Estimates, from a fitted model

Columns: ML-estimated thermal conductivity [W/(m K)]; ML-estimated bulk modulus [GPa]; ML-estimated characteristic Debye temperature [K]; ML-estimated shear modulus [GPa]
KSr3BiSe5 | 0.77 38.9 211 22
KSc(WO4)2 | 2.9 51 290 25
Li3SnSb7 | 6.4 36.6 212 20
Sn0.64In0.36Te | 0.9 37.0 187 19
MnSi2 | 10 152 729 120
Ba4ErGd3O10 | 1.2 102 324 49
BaZnHg2Te4S3 | 0.44 32.4 167 16
CsBaFe2AsS6 | 1.0 28.2 211 13
Ba0.4Sr0.6SnO3 | 3.7 166 521 90
Sr2Sc0.94V0.06OsO6 (P21/c) | 3.7 159 465 75
Ge0.42Sn0.58 | 7.2 57 251 29
BaSiGa2Te6 | 0.62 26.9 171 14
Ga2GeO5 | 6.3 135 524 66
NaRb2HoF6 | 1.6 38.6 288 22
BaMn0.5Fe1.5As2 | 2.3 64 280 37
Sn0.3Pb0.7S | 0.69 44.2 204 26
Cu3NbS3.5Se0.5 | 2.8 44.8 288 26
Ca3GaAs3 | 1.8 51 304 31
CoCl3 | 1.9 23.1 228 14
Sr2SbN2Br (Pnma) | 1.7 46.7 240 25
Eu3NbS7 | 1.2 69 262 32
Cd2Ge (Fm-3m) | 18 59 230 25
LiY0.99Er0.01F4 | 5.6 81 429 35
Er0.3Pd0.7AsS | 2.7 87 278 38
Tl3AgSe2 | 0.35 28.8 116 11
Ba0.8Eu0.2O (Fm-3m) | 1.3 79 279 38
NiAs3 | 16 109 328 54
Cr0.94P2Mo0.06 | 13 185 737 140
KH3OsO4 | 2.0 30.0 280 16
TbBe2Sb2 (P-3m1) | 21 70 290 38
SrFPbBiSe3 | 0.67 42.9 184 22
Cr0.8Mg0.2As | 3.5 90 347 51